Estimates, from a fitted model

Lab notebook, p. 12: Ge1.01Te0.5O0.5, ML-estimated surface electron affinity = 4.43 eV
Update: silver copper bromide (Ag0.75Cu0.25Br) ML-estimated electron affinity is 4.63 eV.